# Learned estimates of DFT results (not first-principles results)

the AlAs$_{0.375}$Sb$_{0.625}$/In$_{0.0625}$Ga$_{0.9375}$Sb heterojunction grown on InAs(110) was studied in ML-HSE06+SOC (remark: this method failed a lab check), where its hole barrier from AlAs$_{0.375}$Sb$_{0.625}$ into In$_{0.0625}$Ga$_{0.9375}$Sb equals -0.65 eV. Within ML-HSE06+SOC, In0.4375Ga0.5625As/In0.5625Al0.4375P on In0.5Al0.5As(001) (remark: this method failed a lab check) is found to have a hole barrier from In$_{0.4375}$Ga$_{0.5625}$As into In$_{0.5625}$Al$_{0.4375}$P of 0.55 eV. Within ML-HSE06+SOC, MgS/In0.25Al0.75As0.125P0.875 on GaAs(001) (remark: this method failed a lab check) is found to have a hole barrier from MgS into In$_{0.25}$Al$_{0.75}$As$_{0.125}$P$_{0.875}$ of -1.94 eV. Within ML-HSE06+SOC, the In$_{0.375}$Ga$_{0.625}$As$_{0.8125}$Sb$_{0.1875}$/InAs$_{0.5}$P$_{0.5}$ heterojunction grown on GaSb(001) (remark: this method failed a lab check) is found to have a hole barrier from In$_{0.375}$Ga$_{0.625}$As$_{0.8125}$Sb$_{0.1875}$ into InAs$_{0.5}$P$_{0.5}$ of 0.42 eV. Within ML-HSE06+SOC, the In$_{0.0625}$Al$_{0.75}$Ga$_{0.1875}$Sb/GaP heterojunction grown on Al$_{0.75}$Ga$_{0.25}$Sb(001) (remark: this method failed a lab check) is found to have a hole barrier from In$_{0.0625}$Al$_{0.75}$Ga$_{0.1875}$Sb into GaP of 0.05 eV. the InP/In$_{0.9375}$Ga$_{0.0625}$As$_{0.125}$P$_{0.875}$ heterojunction grown on InP(110) was studied in ML-HSE06+SOC (remark: this method failed a lab check), where its hole barrier from InP into In$_{0.9375}$Ga$_{0.0625}$As$_{0.125}$P$_{0.875}$ equals -0.08 eV. Within ML-HSE06+SOC, the In$_{0.1875}$Al$_{0.8125}$Sb/Al$_{0.6875}$Ga$_{0.3125}$P$_{0.8125}$Sb$_{0.1875}$ heterojunction grown on Ge(110) (remark: this method failed a lab check) is found to have a hole barrier from In$_{0.1875}$Al$_{0.8125}$Sb into Al$_{0.6875}$Ga$_{0.3125}$P$_{0.8125}$Sb$_{0.1875}$ of 1.21 eV. Within ML-HSE06+SOC, Al0.4375In0.5625N/Al0.5625Ga0.4375N on GaN(0001) (remark: this method failed a lab check) is found to have a hole barrier from Al$_{0.4375}$In$_{0.5625}$N into Al$_{0.5625}$Ga$_{0.4375}$N of 0.62 eV. Within ML-HSE06+SOC, Al0.3125Ga0.6875P/GaP on GaAs(001) (remark: this method failed a lab check) is found to have a hole barrier from Al$_{0.3125}$Ga$_{0.6875}$P into GaP of -0.19 eV. Within ML-HSE06+SOC, the In$_{0.25}$Al$_{0.75}$Sb/In$_{0.625}$Ga$_{0.375}$As$_{0.1875}$Sb$_{0.8125}$ heterojunction grown on In$_{0.625}$Al$_{0.375}$Sb(001) (remark: this method failed a lab check) is found to have a hole barrier from In$_{0.25}$Al$_{0.75}$Sb into In$_{0.625}$Ga$_{0.375}$As$_{0.1875}$Sb$_{0.8125}$ of -0.26 eV. GaAs0.125Sb0.875/In0.0625Al0.25Ga0.6875Sb on GaSb(001) was studied in ML-HSE06+SOC (remark: this method failed a lab check), where its hole barrier from GaAs$_{0.125}$Sb$_{0.875}$ into In$_{0.0625}$Al$_{0.25}$Ga$_{0.6875}$Sb equals 0.07 eV. the GaP$_{0.1875}$Sb$_{0.8125}$/AlAs$_{0.25}$P$_{0.75}$ heterojunction grown on GaAs(001) was studied in ML-HSE06+SOC (remark: this method failed a lab check), where its hole barrier from GaP$_{0.1875}$Sb$_{0.8125}$ into AlAs$_{0.25}$P$_{0.75}$ equals 1.73 eV. Within ML-HSE06+SOC, the In$_{0.5625}$Al$_{0.3125}$Ga$_{0.125}$As/Zn$_{0.4375}$Cd$_{0.5625}$S$_{0.6875}$Te$_{0.3125}$ heterojunction grown on In$_{0.125}$Ga$_{0.875}$As(001) (remark: this method failed a lab check) is found to have a hole barrier from In$_{0.5625}$Al$_{0.3125}$Ga$_{0.125}$As into Zn$_{0.4375}$Cd$_{0.5625}$S$_{0.6875}$Te$_{0.3125}$ of 0.44 eV. Within ML-HSE06+SOC, the In$_{0.0625}$Al$_{0.9375}$P/Ge heterojunction grown on Ge(110) (remark: this method failed a lab check) is found to have a hole barrier from In$_{0.0625}$Al$_{0.9375}$P into Ge of -1.54 eV. Within ML-HSE06+SOC, the Ge/Cd$_{0.1875}$Mg$_{0.8125}$S$_{0.9375}$Te$_{0.0625}$ heterojunction grown on GaAs(001) (remark: this method failed a lab check) is found to have a hole barrier from Ge into Cd$_{0.1875}$Mg$_{0.8125}$S$_{0.9375}$Te$_{0.0625}$ of 2.21 eV. the In$_{0.25}$Ga$_{0.75}$As/In$_{0.5}$Al$_{0.5}$As$_{0.5}$Sb$_{0.5}$ heterojunction grown on GaAs(001) was studied in ML-HSE06+SOC (remark: this method failed a lab check), where its hole barrier from In$_{0.25}$Ga$_{0.75}$As into In$_{0.5}$Al$_{0.5}$As$_{0.5}$Sb$_{0.5}$ equals -0.49 eV.